{"formula": "Co2AlSi2(0001) (P-3m1)/B6As(10-11) (R-3m) interface", "xc": "ML-r2SCAN+rVV10", "remark": "this method failed a lab check", "W_sep [J/m2]": 2.94}